Rough figures, taken from calculations and perturbed at random

Calculations on the La-H pair (La_Hf–H_i) in monoclinic HfO2 (space group P21/c, monoclinic) with approximate HSE06 yield an E_b (neutral defects, energy cost of separating the pair) of 4.74 eV.
With approximate HSE06, we obtain for the S-vacancy pair (SO–VO) in β-Ga2O3 (space group C2/m, monoclinic) an E_b (S_O^{0} + V_O^{0} ⇌ (S_O–V_O)^{0}, energy cost of separating the pair) of 0.12 eV.